Predictions of a model fitted to DFT for possibly hypothetical materials (not first-principles results):

When MgTeO$_{4}$ in No. 12 (at 300 K) is calculated with ML-DFT (r2SCAN), the isotopically pure lattice thermal conductivity is 14 W/(m K). We ran ML-DFT (r2SCAN) on BeB9O13(OH)3 in P1 and found that its mean lattice thermal conductivity with one isotope of each element at 300 K by the Boltzmann equation in r2SCAN is 13 W/(m K). We ran ML-r2SCAN+rVV10 on Au$_{2}$O(MoO$_{3}$)$_{2}$ in No. 32 (at 300 K) and found that its isotopically pure lattice thermal conductivity is 1.9 W/(m K). We ran ML-DFT (r2SCAN) on NaYMgMoO6 in P21 (at 300 K) and found that its isotopically pure lattice thermal conductivity is 4 W/(m K). We ran ML-r2SCAN+rVV10 on Ac2Hf2O5Te2 in I4/mmm (at 300 K) and found that its isotopically pure lattice thermal conductivity is 7 W/(m K). When Ti$_{4}$TaNbO$_{13}$ (titanium tantalum niobium oxide) in No. 10 (temperature: 300) is calculated with ML-DFT (r2SCAN), the mean lattice thermal conductivity with one isotope of each element at 300 K by the Boltzmann equation in r2SCAN is 4 W/(m K). When BaSc2Se4 in P2/m (at 300 K) is calculated with ML-DFT (r2SCAN), the isotopically pure lattice thermal conductivity is 3.0 W/(m K). When AgCd$_{2}$AlS$_{4}$ (silver cadmium aluminum sulfide) in No. 7 (temperature: 300) is calculated with ML-DFT (r2SCAN), the mean lattice thermal conductivity with one isotope of each element at 300 K by the Boltzmann equation in r2SCAN is 1.5 W/(m K). We ran ML-r2SCAN+rVV10 on InBO$_{2}$ in No. 62 (temperature: 300) and found that its mean lattice thermal conductivity with one isotope of each element at 300 K by the Boltzmann equation in r2SCAN is 2.4 W/(m K). We ran ML-r2SCAN+rVV10 on SrTeS3 in Pnma and found that its mean lattice thermal conductivity with one isotope of each element at 300 K by the Boltzmann equation in r2SCAN is 0.9 W/(m K). When Cs$_{24}$Be$_{2}$H$_{15}$F$_{13}$ in No. 25 (at 300 K) is calculated with ML-r2SCAN+rVV10, the isotopically pure lattice thermal conductivity is 0.7 W/(m K). When Na2Li2BeBi2Se6 in I-4m2 is calculated with ML-DFT (r2SCAN), the mean lattice thermal conductivity with one isotope of each element at 300 K by the Boltzmann equation in r2SCAN is 1.2 W/(m K). We ran ML-r2SCAN+rVV10 on Na$_{4}$Ca$_{2}$SiP$_{4}$ in No. 9 and found that its mean lattice thermal conductivity with one isotope of each element at 300 K by the Boltzmann equation in r2SCAN is 1.5 W/(m K). We ran ML-r2SCAN+rVV10 on CsCaCl3 in P31m (at 300 K) and found that its isotopically pure lattice thermal conductivity is 0.8 W/(m K). When LaCuSe$_{2}$ (lanthanum copper selenide) in No. 156 (at 300 K) is calculated with ML-DFT (r2SCAN), the isotopically pure lattice thermal conductivity is 2.2 W/(m K). We ran ML-r2SCAN+U on Ba$_{4}$Cu$_{3}$ReO$_{12}$ (barium copper rhenium oxide) in No. 139 (at 300 K) and found that its isotopically pure lattice thermal conductivity is 3.1 W/(m K). We ran ML-DFT (r2SCAN) on magnesium selenite (MgSeO$_{3}$) in No. 62 (at 300 K) and found that its isotopically pure lattice thermal conductivity is 6 W/(m K). When CsCuZnF$_{6}$ (cesium copper zinc fluoride) in No. 149 (at 300 K) is calculated with ML-DFT (r2SCAN), the isotopically pure lattice thermal conductivity is 1.5 W/(m K). We ran ML-r2SCAN+U+rVV10 on cesium magnesium triiodide (CsMgI$_{3}$) in No. 194 (at 300 K) and found that its isotopically pure lattice thermal conductivity is 0.6 W/(m K). We ran ML-DFT (r2SCAN) on Zr$_{2}$Ni$_{2}$InBi intermetallic in No. 122 (at 300 K) and found that its isotopically pure lattice thermal conductivity is 10 W/(m K). When Cs$_{2}$ZnSe$_{2}$ (cesium zinc selenide) in No. 72 is calculated with ML-r2SCAN+rVV10, the mean lattice thermal conductivity with one isotope of each element at 300 K by the Boltzmann equation in r2SCAN is 0.9 W/(m K). We ran ML-DFT (r2SCAN) on Ac$_{2}$S$_{2}$Se in No. 164 (at 300 K) and found that its isotopically pure lattice thermal conductivity is 5 W/(m K). When TiH$_{5}$C$_{7}$N$_{3}$O$_{8}$ in No. 14 is calculated with ML-r2SCAN+rVV10, the mean lattice thermal conductivity with one isotope of each element at 300 K by the Boltzmann equation in r2SCAN is 1.7 W/(m K). We ran ML-DFT (r2SCAN) on Cs$_{3}$ThBi$_{2}$ intermetallic in No. 72 (temperature: 300) and found that its mean lattice thermal conductivity with one isotope of each element at 300 K by the Boltzmann equation in r2SCAN is 0.4 W/(m K). We ran ML-DFT (r2SCAN) on CsEuP$_{4}$O$_{12}$ in No. 14 (at 300 K) and found that its isotopically pure lattice thermal conductivity is 1.1 W/(m K). When Ca$_{6}$FeCr$_{5}$O$_{24}$ (calcium iron chromium oxide) in No. 119 (at 300 K) is calculated with ML-r2SCAN+U, the isotopically pure lattice thermal conductivity is 1.7 W/(m K). We ran ML-DFT (r2SCAN) on CuZn$_{2}$InS$_{4}$ (copper zinc indium sulfide) in No. 121 (at 300 K) and found that its isotopically pure lattice thermal conductivity is 14 W/(m K). When BaMo$_{2}$(PO$_{4}$)$_{3}$ in No. 9 (at 300 K) is calculated with ML-r2SCAN+U, the isotopically pure lattice thermal conductivity is 1.5 W/(m K). When Ca$_{2}$HfSe$_{4}$ (calcium hafnium selenide) in No. 55 (at 300 K) is calculated with ML-r2SCAN+rVV10, the isotopically pure lattice thermal conductivity is 2.0 W/(m K). We ran ML-r2SCAN+U on Sr$_{2}$FeAl$_{3}$O$_{8}$ (strontium iron aluminum oxide) in No. 4 (at 300 K) and found that its isotopically pure lattice thermal conductivity is 2.2 W/(m K). We ran ML-r2SCAN+rVV10 on TaO$_{2}$I in No. 62 (at 300 K) and found that its isotopically pure lattice thermal conductivity is 10 W/(m K). We ran ML-r2SCAN+U on FrAg$_{2}$FeV$_{2}$O$_{8}$ in No. 147 (at 300 K) and found that its isotopically pure lattice thermal conductivity is 1.6 W/(m K).